Rough figures, taken from calculations and perturbed at random

| crystal | symmetry | system | functional | remark | result |
|---|---|---|---|---|---|
| BeO | P63mc | Ag migration by the interstitial mechanism, wurtzite, charge +1 | approximate r2SCAN | In r2SCAN a form with the displaced host atom further from the guest, or the host further rearranged, lies up to 0.2 eV below the lowest compact form | migration barrier (within the (0 0 1) plane) 1.24 eV |
| zircon, ZrSiO4 | - | P_Si-H_i pair | approximate HSE06 | - | binding energy (positive if they attract) (P_Si(+1) + H_i(+1) → P_Si–H_i(+2)) -0.13 eV |
| InGaZnO4 | P2/m | nearest-neighbour configuration of the Li-on-Zn substitution and Li on the Zn sublattice, an ordered alloy | approximate HSE06 | the host may rearrange around Li_Zn–Li_Zn(0) | E_B (neutral) 0.19 eV |
| sapphire (Al2O3) | - | one C atom in place of a host Al atom with the Cl_O substitutional defect as its nearest neighbour | approximate HSE06 | C_Al–Cl_O can rearrange into a lower defect | neutral-state association energy 5.34 eV |
| monoclinic Ga2O3 | - | N substituting for O paired with substitutional Zn on the Ga sublattice | approximate HSE06 | - | binding energy for all-neutral constituents 1.73 eV |
| ferroelectric orthorhombic HfO2 | - | nearest-neighbour pair of the Zr_Hf substitutional defect and the F_O substitutional defect | approximate HSE06 | some electrons of F_O–Zr_Hf(-3) may be the host's own | binding energy (Fermi level at the conduction band's bottom) 1.43 eV |
| SiC | F-43m | -2 state of Ga substituting Si and migrating via a Si vacancy, 3C, unpaired electrons: 3 | approximate r2SCAN | The lowest form has the vacancy as far from the guest as the definition allows, so they may repel, and be kept together only by the definition; If the spin changes on the way, to 1 unpaired electrons, the barrier in r2SCAN could be as low as 3.69 eV; If the spin changes on the way, to 1 unpaired electrons, the barrier in HSE06 could be as low as 3.60 eV | diffusion barrier (in all three dimensions) 4.14 eV |
| wurtzite GaN | - | Mn_Ga-N_i complex | approximate HSE06 | - | binding energy with pair and constituents neutral 2.12 eV |
| zinc-blende AlAs | - | Be on Al's site next to a vacancy of As | approximate HSE06 | the host may rearrange around Be_Al–v_As(-2) | reaction energy gain for Be_Al(-1) + v_As(-1) → Be_Al–v_As(-2) -0.16 eV |
| rutile TiO2 | - | complex of Mg on the Ti sublattice and a single H interstitial at nearest-neighbour separation | approximate HSE06 | sensitive to the host's soft mode; the host may rearrange around Mg_Ti–H_i(+1) | pair binding energy (Mg_Ti(0) + H_i(+1) → Mg_Ti–H_i(+1)) 0.73 eV |
| monoclinic ZrO2 | P21/c | substitutional Sc on the Zr site immediately neighbouring N on the O sublattice | approximate HSE06 | N_O–Sc_Zr(0) is lower with its parts further apart | binding energy, neutral complex from neutral partners 1.52 eV |
| C-type Y2O3 | - | complex of nitrogen at an oxygen site and a H_i interstitial | approximate HSE06 | - | fixed-charge binding energy for N_O(-1) + H_i(-1) → N_O–H_i(-2) -0.11 eV |
| bixbyite Sc2O3 | - | substitutional Zr on the Sc sublattice next to a missing Sc atom | approximate HSE06 | the host may rearrange around Zr_Sc–v_Sc(+2); the host may rearrange around v_Sc(+1) | binding energy of the complex formed via Zr_Sc(+1) + v_Sc(+1) → Zr_Sc–v_Sc(+2) 0.59 eV |
| α-quartz SiO2 | - | C on the O sublattice and a single F atom replacing O side by side | approximate HSE06 | C_O–F_O(+1) has rearranged away from the named sites | binding energy of the complex formed via C_O(0) + F_O(+1) → C_O–F_O(+1) 0.56 eV |
| SnO2 | - | Sr on the Sn site paired with a Sn vacancy in the -6 charge state, rutile | approximate HSE06 | The guest and the vacancy have formal charges of one sign, so they may repel, and be kept together only by the definition | migration energy (in all three dimensions) 2.79 eV |
| rock-salt MgO | - | B at a Mg site next to B on the Mg site | approximate HSE06 | - | binding energy (positive if they attract) (Fermi level at mid-gap) 0.7 eV |